ML-r2SCAN gives monoclinic ZnGe3SbPt3 [P2/m] a shear sound velocity of 1.94 km s⁻¹.
ML-r2SCAN predicts that hexagonal LaSmY2V4As4 [P63/mmc] has a shear sound velocity of 3.00 km s⁻¹.
ML-r2SCAN predicts that MgFe2S4 [C2/m] has a shear sound velocity of 2.96 km s⁻¹.
ML-r2SCAN gives BaZnSc2O5 [C2] a shear sound velocity of 3.52 km s⁻¹.